| Formula | Space group | Method | Remark | Result |
|---|---|---|---|---|
| SnSe (010) (Cmcm)/NaRhO2 (10-14) | - | ML-r²SCAN+rVV10 | this method failed a lab check | W_sep 0.92 J/m2 |
| Al8 Co3 H2 O16 | Cm, no. 8 | ML-r²SCAN+U | - | ΔE_f -2.74 eV atom⁻¹ |